# Approximate values from a learned model for real and hypothetical materials

* ordered WSe0.5S1.5 (P63/mmc): ML-r2SCAN shifted to the HSE06 gap ideal PCE at 0.5 μm absorber thickness (direct transitions only) 14.5 %
* FO4P3 (P2/c): ML-DFT-r2SCAN hydrostatic pressure coefficient of the energy gap -106 meV/GPa
* Al3Ga9Sb2Y15Zn6 (Cm): ML-DFT-r2SCAN spectral reflectance R(λ) at 633 nm 53.4 %
* AlNaSb2Se3Te2 (P-421m): ML-r2SCAN shifted to the HSE06 gap+SOC direct absorption onset at α = 10 μm⁻¹ 1.41 eV
* Ba3Ge4Se (P63mc): ML-DFT-r2SCAN high-frequency polarizability α∞ 44.3 Å³ per formula unit
* O9Se2Te (Amm2): ML-r2SCAN+rVV10 shifted to the HSE06 gap index of refraction n for 589 nm light 1.91
* LaAu2Cu2 (I4/mmm): ML-DFT-r2SCAN elastic tensor component C44 21.9 GPa
* LiAu3TiTe4 (P-43m): ML-r2SCAN+rVV10 formation energy per atom including spin-orbit coupling -0.42 eV/atom
* GdMg2O2(PO4) (Pnma): ML-DFT-r2SCAN predicted minimum direct band gap with spin-orbit coupling 4.86 eV
* Rh6Sb3SiSr (P-6m2): ML-DFT-r2SCAN Fermi-level DOS including spin-orbit effects 0.396 per eV per atom
* Cs6CaBr8 (cesium calcium bromide) (R-3): ML-r2SCAN+SOC k-linear spin-splitting coefficient of the valence band 0.0000 eV Å
* As2AuP2S12Sb3 (P-1): ML-DFT-HSE06 predicted direct gap Eg^dir 2.29 eV
* TaReO4 (tantalum rhenium oxide) (C2/m): ML-r2SCAN+U real part of the dielectric function at 633 nm 7.1
* Cu3FSe (R3m): ML-r2SCAN+rVV10 cohesive energy per atom 3.67 eV/atom
* Sr2ZnMoO6 (strontium zinc molybdenum oxide) (R-3m): ML-r2SCAN+U formation energy per atom including spin-orbit coupling -2.55 eV/atom
* La-Y-Zn-Ga compound La2Y2Zn3Ga6 (Imm2): ML-DFT-r2SCAN C_abs/V of a small sphere in water (400–700 nm) 13.7 μm²/μm³